A fitted model's guesses for possibly hypothetical materials

ZnC4P4H2S6 (No. 60); ML-DFT-HSE06; estimated electronic band gap: 3.11 eV
ordered Mg0.2Zn0.8S (No. 82), (120) surface plane; ML-DFT-r2SCAN; E_vac − E_VBM: 6.41 eV
C14H14O2Se (P-1); ML-r2SCAN+rVV10; formation energy from the elements: -0.11 eV/atom
Ti3Ir contact to GaP(110); ML-r2SCAN with HSE06 band edges (remark: this method failed a lab check); electron Schottky barrier: 1.07 eV
I4/mmm Ca2ZnN2(001) on Cmc21 BaMgF4(010); ML-r2SCAN+rVV10 (remark: this method failed a lab check); W_sep: 0.58 J/m2
Nb2V3Mo3C6 (C2/m); ML-r2SCAN, quasi-harmonic to first order; α_V/3 at 300 K (r2SCAN): 5.7 ppm/K
ZrCu2Ge2 (No. 139), Cu_i diffusion, path: the easiest; ML-r2SCAN on a learned potential's paths; migration barrier: 0.32 eV
Sc3Ga5O12 (No. 230), Mn_Sc, in the growth that favours it most; ML-r2SCAN with HSE06 band edges (remark: further charges may be stable); defect formation energy E^f for a mid-gap Fermi level: 0.89 eV
TiN (titanium mononitride) (No. 194), (10-11) surface plane; ML-DFT (LDA); electron work function: 3.73 eV
Sr2AlTiS5 (Cmc21), S on Sr's site, in the growth that favours it most; ML-r2SCAN+rVV10 with HSE06 band edges (remark: further charges may be stable); defect formation energy E^f for a mid-gap Fermi level: 1.63 eV
Al3Co on amorphous ZrO2; ML-DFT-r2SCAN (remark: a learned potential made the glass); unrelaxed work of adhesion: 1.88 J/m2
C13H15PN3O5 (No. 7); ML-r2SCAN+rVV10; bulk modulus B: 16.8 GPa
Gd10Lu3Sc3O24 (No. 148); ML-r2SCAN+rVV10; estimated electronic band gap: 4.18 eV
Li2BeBr4 (I-42m); ML-r2SCAN+rVV10; CBM effective mass: 0.39 m₀
Cd(0001)/shcherbinaite-structured V2O5(001); ML-r2SCAN+rVV10 with HSE06 band edges; electron Schottky barrier: 0.54 eV
BaRuSb2 (No. 63); ML-PBEsol+SOC; room-temperature resistivity: 54 μΩ·cm